crystal & symmetry & method & absorption cross section per unit volume of a small sphere in water from 700 to 1350 nm [μm²/μm³] \\
\hline
Rh₂GeBi & #160 & ML-r2SCAN & 4.75 \\
Ba₆Sr₄Bi₅As₂Pt₃ & #25 & ML-r2SCAN+rVV10 & 3.35 \\
Ba-K-In compound Ba₈K₂In₃ & #65 & ML-r2SCAN & 9.4 \\
Sr-Mg-V-Zn compound SrMgVZn₂ & #44 & ML-r2SCAN & 5.37 \\
scandium hafnium germanide (ScHfGe₆) & #123 & ML-r2SCAN & 2.70 \\
Y3Pd2Ge4 & C2/m & ML-r2SCAN & 6.06 \\
potassium palladium fluoride (KPd₄F₁₂) & #204 & ML-r2SCAN & 16.2 \\
Lu₂AsAu₆ & #136 & ML-r2SCAN & 4.62 \\
Nb2PtS5 & C2/m & ML-r2SCAN & 5.48 \\
Y-Sc-Cu-Bi compound YScCu₂Bi₂ & #156 & ML-r2SCAN & 3.04 \\
thorium niobium molybdenum carbide (Th₆Nb₉MoC₂) & #12 & ML-r2SCAN & 3.59 \\
Ti7C5 & C2/m & ML-r2SCAN & 5.98 \\
lanthanum nickel antimonide (La₂NiSb₂) & #194 & ML-r2SCAN & 4.47 \\
Pd-Ag-Sn compound Pd₁₂Ag₃Sn & #14 & ML-r2SCAN & 4.21 \\
Mg-Rh-Sn compound Mg₅Rh₆Sn & #216 & ML-r2SCAN & 6.95 \\
Sc-Pd-Ag-Zn compound ScPdAgZn & #176 & ML-r2SCAN & 5.56 \\